ML α-In2Se3 (octahedral In down) supported on Re(0001) | ML-r²SCAN+rVV10 with HSE06 band edges (remark: this method failed a lab check) | electron barrier -0.2 eV
ML GaS supported on Ti(10-10) | ML-r²SCAN+rVV10 with HSE06 band edges (remark: this method failed a lab check) | electron barrier 1.7 eV
ML WSe2 supported on Mo(110) | ML-r²SCAN+rVV10 with HSE06 band edges (remark: this method failed a lab check) | electron barrier 0.7 eV
ML HfSe2 supported on VS2 | ML-r²SCAN+rVV10 with HSE06 band edges (remark: this method failed a lab check) | electron barrier 0.8 eV
ML Bi2Se3 supported on NbN(100) | ML-r²SCAN+rVV10 with HSE06 band edges (remark: this method failed a lab check) | electron barrier -0.9 eV
monolayer WSi2N4 on Ag(110) | ML-r²SCAN+rVV10 with HSE06 band edges (remark: this method failed a lab check) | electron barrier 0.5 eV
ML BiOI supported on NbS2 | ML-r²SCAN+rVV10 with HSE06 band edges (remark: this method failed a lab check) | electron barrier 1.3 eV
ML Bi2Se3 supported on Ir(100) | ML-r²SCAN+rVV10 with HSE06 band edges (remark: this method failed a lab check) | electron barrier -0.5 eV
ML antimonene supported on Nb(110) | ML-r²SCAN+rVV10 with HSE06 band edges (remark: this method failed a lab check) | electron barrier 0.8 eV
ML WS2 supported on Ni(111) | ML-r²SCAN+rVV10 with HSE06 band edges (remark: this method failed a lab check) | electron barrier 0.8 eV
monolayer PdS2 on Au(110) | ML-r²SCAN+rVV10 with HSE06 band edges (remark: this method failed a lab check) | electron barrier 0.5 eV
monolayer WS2 on RuAl(110) | ML-r²SCAN+rVV10 with HSE06 band edges (remark: this method failed a lab check) | electron barrier 0.8 eV
ML WSi2N4 supported on Td-MoTe2 | ML-r²SCAN+rVV10 with HSE06 band edges (remark: this method failed a lab check) | electron barrier 1.7 eV
ML WSSe (Se side down) supported on Ca2N | ML-r²SCAN+rVV10 with HSE06 band edges (remark: this method failed a lab check) | electron barrier 0.5 eV
monolayer PtSe2 on In(001) | ML-r²SCAN+rVV10 with HSE06 band edges (remark: this method failed a lab check) | electron barrier 0.7 eV
ML PtSe2 supported on VN(100) | ML-r²SCAN+rVV10 with HSE06 band edges (remark: this method failed a lab check) | electron barrier 0.5 eV
ML arsenene supported on Cd(10-10) | ML-r²SCAN+rVV10 with HSE06 band edges (remark: this method failed a lab check) | electron barrier 0.6 eV
monolayer PtSe2 on Ni(111) | ML-r²SCAN+rVV10 with HSE06 band edges (remark: this method failed a lab check) | electron barrier 1.1 eV
ML SnO supported on RuAl(110) | ML-r²SCAN+rVV10 with HSE06 band edges (remark: this method failed a lab check) | electron barrier 1.9 eV
ML GaSe supported on Ru(10-10) | ML-r²SCAN+rVV10 with HSE06 band edges (remark: this method failed a lab check) | electron barrier 1.0 eV
ML α-In2Se3 (octahedral In down) supported on Fe(100) | ML-r²SCAN+rVV10 with HSE06 band edges (remark: this method failed a lab check) | electron barrier 0.0 eV
ML GaTe supported on Ir(100) | ML-r²SCAN+rVV10 with HSE06 band edges (remark: this method failed a lab check) | electron barrier 0.9 eV
monolayer WSe2 on Cu(111) | ML-r²SCAN+rVV10 with HSE06 band edges (remark: this method failed a lab check) | electron barrier 0.6 eV
monolayer HfS2 on CoSi2(110) | ML-r²SCAN+rVV10 with HSE06 band edges (remark: this method failed a lab check) | electron barrier 0.4 eV
ML PdSe2 supported on Sb(01-12) | ML-r²SCAN+rVV10 with HSE06 band edges (remark: this method failed a lab check) | electron barrier 0.7 eV
monolayer BiOBr on Pb(100) | ML-r²SCAN+rVV10 with HSE06 band edges (remark: this method failed a lab check) | electron barrier -0.4 eV
ML SnSe2 supported on Al(111) | ML-r²SCAN+rVV10 with HSE06 band edges (remark: this method failed a lab check) | electron barrier 0.4 eV
ML SnS supported on HfN(100) | ML-r²SCAN+rVV10 with HSE06 band edges (remark: this method failed a lab check) | electron barrier 0.5 eV
ML arsenene supported on Pd(110) | ML-r²SCAN+rVV10 with HSE06 band edges (remark: this method failed a lab check) | electron barrier 1.0 eV
ML SnO supported on ZrC(100) | ML-r²SCAN+rVV10 with HSE06 band edges (remark: this method failed a lab check) | electron barrier 1.8 eV
ML MoTe2 supported on VN(100) | ML-r²SCAN+rVV10 with HSE06 band edges (remark: this method failed a lab check) | electron barrier 0.3 eV
ML BiOCl supported on graphite | ML-r²SCAN+rVV10 with HSE06 band edges (remark: this method failed a lab check) | electron barrier 0.0 eV